Crystal; Theory; Remark; W_sep [J/m2]
lanthanum oxide (110) (Ia-3)/KYS2(10-14) (R-3m) interface; ML-r²SCAN+rVV10; this method failed a lab check; 1.0